Machine-learning estimates, not calculations

| crystal | symmetry | system | functional | result |
|---|---|---|---|---|
| diamond cubic Si | Fd-3m | F_Si-C_i complex | ML-estimated HSE06 | fixed-charge binding energy for F_Si(0) + C_i(0) → F_Si–C_i(0) 3.22 eV |
| wurtzite AlN | P63mc | C on N's site next to Ni on Al's site | estimated HSE06 | energy lowering upon pairing, C_N(-1) + Ni_Al(-1) → C_N–Ni_Al(-2) -0.43 eV |
| monoclinic hafnia | P21/c, #14 | vanadium interstitial next to a niobium-on-hafnium substitution | surrogate hybrid DFT (HSE06) | pair binding energy (Nb_Hf⁰ + vanadium_i⁰ -> (Nb_Hf–vanadium_i)⁰, energy released on pairing) 0.64 eV |
| zinc-blende GaSb | F-43m | phosphorus replacing a gallium atom paired with a chlorine interstitial | surrogate HSE06 | reaction energy gain for P_Ga(0) + Cl_i(-1) → P_Ga–Cl_i(-1) 0.55 eV |
| zinc-blende AlAs | - | Br on As's site next to W on Al's site | ML-estimated HSE06 | binding energy for all-neutral constituents 1.05 eV |
| wurtzite GaN | - | Li at an interstitial site and F on the N sublattice side by side | ML-HSE06 | binding energy associated with F_N(+2) + Li_i(+1) → F_N–Li_i(+3) -1.01 eV |
| bixbyite In2O3 | - | complex of silver in place of one indium atom and interstitial oxygen | surrogate HSE06 | Fermi-level-dependent binding energy at mid-gap 1.41 eV |
| zinc-blende GaAs | - | Cl_As-Sc_Ga pair | ML-predicted HSE06 | association energy for Cl_As(+2) + Sc_Ga(0) → Cl_As–Sc_Ga(+2) 0.38 eV |
| rutile (TiO2) | - | Al_Ti-P_Ti pair | ML-HSE06 | binding energy (positive if they attract) (Al_Ti(-1) + P_Ti(+1) → Al_Ti–P_Ti(0)) 0.18 eV |
| 4H-SiC | - | 1NN complex of a single Ti atom replacing Si with substitutional Mg on the C site | ML-predicted HSE06 | binding energy of the +3 complex 0.89 eV |
| hafnon, HfSiO4 | - | Sb at a site normally held by Hf paired with an empty Si lattice site at nearest-neighbour distance | ML-HSE06 | binding energy (positive if they attract) (Fermi level at mid-gap) 2.01 eV |
| Hf0.5Zr0.5O2 in hafnia's polar orthorhombic form, with Hf and Zr in alternate (001) planes | - | single Re atom replacing Hf immediately neighbouring a vacancy on the Zr sublattice | ML-estimated HSE06 | defect-pair binding energy for Re_Hf(+3) + v_Zr(-4) → Re_Hf–v_Zr(-1) 2.65 eV |
| α-quartz SiO2 | P3221 | substitutional N on the O site and Li at a site normally held by Si side by side | estimated HSE06 | binding energy for Li_Si(-3) + N_O(-1) → Li_Si–N_O(-4) -2.56 eV |
| crystalline InGaZnO4, with Ga and Zn ordered in rows | - | Ga on In's site next to Hf on Zn's site | ML-estimated HSE06 | binding energy (positive if they attract) (between neutral defects) 0.07 eV |
| hexagonal BN | - | Nb on B's site next to Ni on B's site | ML-HSE06 | energy lowering upon pairing, Nb_B(+1) + Ni_B(0) → Nb_B–Ni_B(+1) 2.18 eV |
| Ge-I | - | Si_Ge-Co_i complex | surrogate HSE06 | binding energy in the neutral charge state 0.04 eV |